LiBaSbF6 [P312] | ML-r2SCAN shifted to the HSE06 gap | η_max of an ideal 0.5 μm thick solar cell (direct transitions only) 0.0 %
Ba2InAlO5 [Cmc21] | ML-r2SCAN shifted to the HSE06 gap | η_max of an ideal 0.5 μm thick solar cell (direct transitions only) 0.0 %
Ba2NiTeO6 [I4/m] | ML-r2SCAN+U shifted to the HSE06 gap | η_max of an ideal 0.5 μm thick solar cell (direct transitions only) 0.0 %
PdO2I3 [Pc] | ML-r2SCAN+rVV10 shifted to the HSE06 gap | η_max of an ideal 0.5 μm thick solar cell (direct transitions only) 22.0 %
KTlI4 [R3c] | ML-r2SCAN+rVV10 shifted to the HSE06 gap | η_max of an ideal 0.5 μm thick solar cell (direct transitions only) 22.1 %
BaIn2Te2 [P63/mmc] | ML-r2SCAN+rVV10 shifted to the HSE06 gap | η_max of an ideal 0.5 μm thick solar cell (direct transitions only) 22.1 %
CoRuO(AsO4) [P-1] | ML-r2SCAN shifted to the HSE06 gap | η_max of an ideal 0.5 μm thick solar cell (direct transitions only) 18.5 %
IrBiTe [P21/c] | ML-r2SCAN shifted to the HSE06 gap | η_max of an ideal 0.5 μm thick solar cell (direct transitions only) 11.2 %
Zn8SiGe3Se20 [P21/c] | ML-r2SCAN+rVV10 shifted to the HSE06 gap | η_max of an ideal 0.5 μm thick solar cell (direct transitions only) 16.8 %
ErIn2PoPbI9 [Pmmn] | ML-r2SCAN+rVV10 shifted to the HSE06 gap | η_max of an ideal 0.5 μm thick solar cell (direct transitions only) 11.1 %
Cs2AgCrBr6 [Fm-3m] | ML-r2SCAN+U+rVV10 shifted to the HSE06 gap | η_max of an ideal 0.5 μm thick solar cell (direct transitions only) 10.2 %
Cs2VI2Cl4 [C2] | ML-r2SCAN+U+rVV10 shifted to the HSE06 gap | η_max of an ideal 0.5 μm thick solar cell (direct transitions only) 25.6 %